Predictions of a model fitted to DFT for known or invented materials:

crystal	space group	theory	estimated least direct gap slope with log volume [eV]
Hf4Mn3PtO16	P21, monoclinic	ML-r2SCAN+U	-4.67
C4H16B5NO11	Cm, monoclinic	ML-DFT-r2SCAN	-4.25
STi2O6	P21/c, monoclinic	ML-DFT-r2SCAN	-0.42
K3V5O14	P31m, trigonal	ML-DFT-r2SCAN	0.05
Mn4OF6	P212121, orthorhombic	ML-DFT-r2SCAN	-0.62
ZnAlO(PO4)	P21/c, monoclinic	ML-DFT-r2SCAN	-2.81
Sr3AcMn2W2O12	P-1, triclinic	ML-r2SCAN+U	2.90
ScTaNb2O9	C2/c	ML-DFT-r2SCAN	-1.96
Ba5OSe4	I4	ML-r2SCAN+rVV10	1.88
C14H13N3O2S	P-1	ML-r2SCAN+rVV10	0.98
Ba2SrPbSe4	P2/m, monoclinic	ML-r2SCAN+rVV10	2.00
V(MoO4)F	P-1, triclinic	ML-r2SCAN+U	1.98
InScF6	P-4, tetragonal	ML-DFT-r2SCAN	-2.68
Na4ThW4O16	I41/a	ML-DFT-r2SCAN	-0.16
SrNa2S2	P-3m1	ML-r2SCAN+rVV10	-3.24
Y2RaMnO6	C2/m, monoclinic	ML-r2SCAN+U	-4.35